# Neural-network predictions (not simulated directly)

| Compound | Symmetry | System | Method | Remark | Result |
|---|---|---|---|---|---|
| OS2Sc2 | P21/c, no. 14 | neutral O vacancy (V_O), O-rich | ML-DFT (r2SCAN) | - | formation energy 6.31 eV |
| α-In2Se3 monolayer (tetrahedral In down) contacted by TiS2 | - | - | ML-r²SCAN+rVV10 with HSE06 band edges | this method failed a lab check | electron barrier 1.35 eV |